Estimates, from a fitted model

Columns: ML-estimated hardness [gigapascals]; ML-estimated Debye temperature [kelvin]; ML-estimated bulk modulus [GPa]
Al4Ir0.18C2.82, 10.7 740 175
Cd-V compound Cd<sub>2</sub>V<sub>3</sub>, 2.50 320 116
Zr0.7Sc0.3C0.87, 20.1 690 197
Ti2Al0.7Sn0.3C, 5.3 630 145
Cs<sub>2</sub>Hg<sub>0.9</sub>Cd<sub>0.1</sub>I<sub>4</sub> (cesium mercury cadmium iodide), 0.411 78 8.9
samarium digermanate, 8.3 440 139
Hf-Mn-Y compound HfMnY, 3.45 230 75
KSmEuSe<sub>3</sub> (potassium samarium europium selenide) (Pnma), 1.58 200 35.7